Sc<sub>3</sub>Te<sub>4</sub> [C2/m, monoclinic] / ML-DFT-r2SCAN / plasma frequency ω<sub>p</sub> 2.55 eV
Y6Hf2NiPd7Ru8 [Cmmm] / ML-DFT-r2SCAN / plasma frequency ω<sub>p</sub> 3.69 eV
CaNiZn2 [Cmcm] / ML-DFT-r2SCAN / plasma frequency ω<sub>p</sub> 4.87 eV
Sr<sub>3</sub>Pt<sub>7</sub>Al<sub>2</sub> [R-3m, rhombohedral] / ML-DFT-r2SCAN / plasma frequency ω<sub>p</sub> 3.36 eV
Al<sub>2</sub>SnSbAs<sub>2</sub> [Cm, monoclinic] / ML-DFT-r2SCAN / plasma frequency ω<sub>p</sub> 2.80 eV
La<sub>5</sub>Rh<sub>2</sub>Pd<sub>5</sub> [C2/m, monoclinic] / ML-DFT-r2SCAN / plasma frequency ω<sub>p</sub> 2.64 eV
Rh<sub>4</sub>Zr [I4/m, tetragonal] / ML-DFT-r2SCAN / plasma frequency ω<sub>p</sub> 4.14 eV
LiCo<sub>2</sub>Rh [C2/m, monoclinic] / ML-DFT-r2SCAN / plasma frequency ω<sub>p</sub> 5.26 eV
BaMnZnP [P4/nmm, tetragonal] / ML-r2SCAN+rVV10 / plasma frequency ω<sub>p</sub> 2.43 eV
Sc3Pd4Ag [R-3m] / ML-DFT-r2SCAN / plasma frequency ω<sub>p</sub> 4.93 eV
Rh<sub>2</sub>AlAs [Pmn2<sub>1</sub>, orthorhombic] / ML-DFT-r2SCAN / plasma frequency ω<sub>p</sub> 3.62 eV
La<sub>3</sub>Be<sub>2</sub>Ge<sub>8</sub>Ru<sub>5</sub>Rh<sub>3</sub> [Cm, monoclinic] / ML-DFT-r2SCAN / plasma frequency ω<sub>p</sub> 2.93 eV
SrMg<sub>2</sub>Ga<sub>2</sub> [I4/mmm, tetragonal] / ML-DFT-r2SCAN / plasma frequency ω<sub>p</sub> 5.07 eV
CeAgAsC [P4/nmm] / ML-DFT-r2SCAN / plasma frequency ω<sub>p</sub> 2.36 eV
ThScGe<sub>4</sub> [Amm2, orthorhombic] / ML-DFT-r2SCAN / plasma frequency ω<sub>p</sub> 3.83 eV
Ca2Ni3IrIn4 [P-4m2] / ML-DFT-r2SCAN / plasma frequency ω<sub>p</sub> 4.12 eV